In2Au4K (space group I4/mcm) / ML-GGA-PBEsol / K0 73 GPa
Na4P2Se6 (space group P1) / ML-r²SCAN+rVV10 / effective mass of a hole (m*h) 2.0 m0
MgZnScAs2 (space group I-4m2), neutral Zn vacancy, Zn-rich limit / ML-r²SCAN / ΔEf -0.5 eV
C4H10INO (space group P21/c) / ML-r²SCAN+rVV10 / effective mass of a hole (m*h) 6 m0
interface of CdTe with CdSe0.5625Te0.4375, (110) orientation, at the in-plane lattice constant of InSb / ML-HSE06+SOC (remark: this method failed a lab check) / valence band step from CdSe0.5625Te0.4375 to CdTe 0.2 eV
Al12W (space group P3) / ML-r²SCAN / shear modulus of elasticity 59 GPa
Cr3Ge on O-terminated diamond(001) / ML-r²SCAN with HSE06 band edges (remark: this method failed a lab check) / Ec − EF at the interface 2.8 eV
Mg2CuO2Br2 homobilayer / ML-r²SCAN+rVV10 (remark: this method failed a lab check) / work of adhesion 0.26 J/m2